Machine-learning estimates, not calculations

* m-HfO2, nearest-neighbor pair of iron on the hafnium site and iron substituting for hafnium: estimated HSE06 neutral binding energy 0.33 eV